crystal; space group; case; method; remark; result
Fm-3m Al(111) on R3c LiTaO3(11-20); -; -; ML-r2SCAN+rVV10 with HSE06 band edges; this method failed a lab check; Schottky barrier height for electrons 0.56 eV
junction between In₀.₄₃₇₅Al₀.₃₇₅Ga₀.₁₈₇₅As₀.₉₃₇₅P₀.₀₆₂₅ and Al₀.₆₂₅In₀.₃₇₅As, (001) orientation, at the in-plane lattice constant of GaAs; -; -; ML-HSE06 + spin-orbit coupling; this method failed a lab check; valence-band offset (In₀.₄₃₇₅Al₀.₃₇₅Ga₀.₁₈₇₅As₀.₉₃₇₅P₀.₀₆₂₅ minus In₀.₃₇₅Al₀.₆₂₅As) 0.10 eV
Rb₂MgSi₄Te₈; I4̄2m; -; ML-r²SCAN; -; G-modulus 5.4 GPa
LiMgAsO4; Cmcm; -; ML-r²SCAN; -; static dielectric constant ε0 8.3
Ca3F7; C2/m; -; ML-r²SCAN; -; estimated bandgap energy 1.50 eV
rhombohedral erbium oxide fluoride; -; -; ML-r²SCAN; -; static dielectric constant ε0 12.2
Ba₅Mo₂O₁₀; Cc; -; ML-r2SCAN+U; -; conduction-band effective mass 5.8 m_e
NbRu₂Sn; P4/mmm; -; ML-r²SCAN; -; bulk elastic modulus 223 GPa
CuZn2; P-3m1; -; ML-r²SCAN; -; resistivity ρ at 300 K 4.8 μΩ-cm
Hf₂AlGa₂B₁₀; P6₃mc; -; ML-GGA-PBEsol; -; bulk elastic modulus 190 GPa
AgInSe2; I-42d; interstitial Co, in the growth that favours it most; ML-r2SCAN+rVV10 with HSE06 band edges; further charges may be stable; defect formation energy E^f for a mid-gap Fermi level 1.35 eV
fcc Au (111)/cubic Lu₂O₃ (110) contact; -; -; ML-r2SCAN+rVV10 with HSE06 band edges; this method failed a lab check; Schottky barrier height for electrons 3.25 eV
Ca₆Hf₅TiO₁₈; C2/m; -; ML-r²SCAN; without LO-TO splitting; highest-frequency Γ mode without LO–TO splitting 789 1/cm
TaMn₇Ge₄Si₁₂; I4/mmm; -; ML-r²SCAN; -; G-modulus 152 GPa
amorphous Nb₀.₆₂Ti₀.₁₆Ge₀.₁₅Si₀.₀₇O₂.₃₁; -; -; ML-r2SCAN+rVV10; a learned potential made the glass; mass density (ρ) 3.99 g/cm3
(101) LaZnO₂ surface; P2₁/m; -; ML-r²SCAN; -; surface energy 0.62 J/m2